Nb6C5 (11-1)/hexagonal BN (0001) stack by ML-r2SCAN+rVV10 with HSE06 band edges (remark: this method failed a lab check) -> electron barrier 1.57 eV
HfN (100)/ErNiSb (110) stack by ML-r2SCAN+rVV10 with HSE06 band edges (remark: this method failed a lab check; 4f levels left out) -> electron barrier 0.31 eV
I4/mmm Pt2Si(101) on P21/c La2SiO5(010) by ML-r2SCAN+rVV10 with HSE06 band edges (remark: this method failed a lab check) -> electron barrier 3.18 eV
Mo2B (001)/cubic CdS (110) stack, coincidence cell 2 by ML-r2SCAN+rVV10 with HSE06 band edges (remark: this method failed a lab check) -> electron barrier -0.14 eV